Rough figures, taken from calculations and perturbed at random.

Note that the approximate r2SCAN 3D migration barrier for Pd migration by the interstitial mechanism in GaAs (F-43m, zinc-blende, charge 0) is 0.03 eV.
For Hᵢ diffusion in ZnTe (q = +1), we find the approximate r2SCAN 3D migration barrier to be about 0.24 eV.
For the 3D migration barrier of Re migration by the vacancy mechanism in Ni (Fm-3m, fcc, on Ni's site, paired with a vacancy of Ni), approximate r2SCAN yields about 2.1 eV.
In approximate HSE06, the metastable (1−/0) CTL below the CBM associated with Si on C's site next to interstitial N in 4H-SiC (P63mc) (remark: Si_C–N_i(0) is lower with its parts further apart; Si_C–N_i can rearrange into a lower defect) is about 0.76 eV.
The 3D migration barrier that approximate HSE06 assigns to Feᵢ diffusion in bixbyite Y₂O₃ (Ia3̄, q = +3, unpaired electrons: 5) is about 1.81 eV.
For the interface of Hg₀.₃₁₂₅Cd₀.₆₈₇₅S₀.₁₂₅Te₀.₈₇₅ with InSb (substrate: InSb(110)) (remark: this method failed a lab check: barrier for electrons), the approximate HSE06 with spin–orbit coupling conduction band offset ΔEc (positive if lower in Hg₀.₃₁₂₅Cd₀.₆₈₇₅S₀.₁₂₅Te₀.₈₇₅) is 0.0 eV.
In the approximate HSE06 description of a H–N defect pair (Hᵢ–N_O) in C-type Y₂O₃, the E_bind for neutral pair from neutral constituents (positive means attraction) is 4.51 eV.
The value we adopt for the approximate r2SCAN Gibbs energy of GB segregation of platinum containing dissolved rhenium at 500 kelvin is -0.20 eV.
The table lists the approximate HSE06 metastable (2−/1−) CTL below the CBM for F on O's site next to F on O's site in Si2N2O (Cmc21) as about 2.58 eV.
For a vacancy–N defect pair (V_O–N_O) in ordered Hf₀.₅Zr₀.₅O₂ (Pc, atomically ordered alloy) (remark: a level of N_O–v_O may be missing), approximate PBE0 gives the (1+/3+) CTL above the VBM as about 1.93 eV.
Approximate r2SCAN 3D migration barrier for Co migration by the interstitial mechanism in Si (Fd-3m, diamond-cubic, charge +1, unpaired electrons: 2): 1.5 eV.
Approximate r2SCAN predicts the upper-bound migration barrier for 3D percolation for Si migration by the vacancy mechanism in AlN (P63mc, wurtzite, on Al's site, paired with a vacancy of Al, charge -2) to be about 3.63 eV.
